Compound	Space group	System	Functional	Remark	Trap depth Ec − Et (−/0) [eV]
BeZnGe2As4	I-4	O_As center	ML-r²SCAN with HSE06 band edges	further charges may be stable	0.85
Y4GaN5	P2/m	N_i center	ML-r²SCAN with HSE06 band edges	further charges may be stable	0.45